Machine-learning estimates, not calculations

{"formula": "ferroelectric orthorhombic hafnia", "case": "W substitutional on Hf complexed with a Li substitutional on Hf", "xc": "ML-predicted hybrid DFT (HSE06)", "binding energy (positive if they attract) (Li_Hf(-1) + W_Hf(+2) → Li_Hf–W_Hf(+1)) [eV]": 0.85}